Output of a DFT surrogate for real and hypothetical materials (not calculations)

Calculations on the (20-1) surface of scandium thallium telluride ScTlTe3 (C2/m) with ML-DFT (r2SCAN) yield an ionization energy of 4.8 eV.
With ML-DFT (r2SCAN), we obtain for the (100) surface of Ba1 K1 O6 Te1 Y1 (F-43m) an ionization energy of 4.4 eV.
With ML-DFT (r2SCAN), we obtain for the (110) surface of Ge1 Li2 O3 (Cmc2_1) an ionization energy of 6.6 eV.
Calculations on the (100) surface of potassium indium selenide KInSe2 (I4/mcm) with ML-r2SCAN+rVV10 yield an ionization energy of 6.1 eV.
With ML-DFT (r2SCAN), we obtain for the (001) surface of C1 O1 Te1 Th2 (P2_1) an ionization energy of 5.3 eV.
With ML-r2SCAN+U, we obtain for the (110) surface of nickel chromium oxide NiCr4O7 (F-43m) an ionization energy of 5.1 eV.
Calculations on the (111) surface of Cl4 Rb2 Te1 (P4/mmm) with ML-DFT (r2SCAN) yield an ionization energy of 5.2 eV.
With ML-DFT (r2SCAN), we obtain for the (110) surface of Pb26HgS27 (Fm-3m) an ionization energy of 4.8 eV.
Calculations on the (110) surface of calcium niobium oxide Ca2NbO5 (C2/m) with ML-DFT (r2SCAN) yield an ionization energy of 5.4 eV.
Calculations on the (010) surface of Ge1 Pb1 S8 Sn6 (Pm) with ML-r2SCAN+rVV10 yield an ionization energy of 4.9 eV.
With ML-DFT (r2SCAN), we obtain for the (100) surface of barium zirconium oxide Ba3Zr2O7 (Cmc2_1) an ionization energy of 4.0 eV.
With ML-r2SCAN+rVV10, we obtain for the (010) surface of Cr5 F2 O14 (Cm) an ionization energy of 8.7 eV.
With ML-r2SCAN+rVV10, we obtain for the (310) surface of Ba2BN2Cl (I4132) an ionization energy of 3.0 eV.
Calculations on the (001) surface of K3 Nb1 O2 S2 (Fmm2) with ML-DFT (r2SCAN) yield an ionization energy of 4.8 eV.
Calculations on the (001) surface of C3 Ge1 O15 Sc4 Zn1 (P2_1/m) with ML-DFT (r2SCAN) yield an ionization energy of 7.5 eV.
Calculations on the (001) surface of rubidium zinc fluoride Rb2ZnF4 (I4/mmm) with ML-r2SCAN+U+rVV10 yield an ionization energy of 5.6 eV.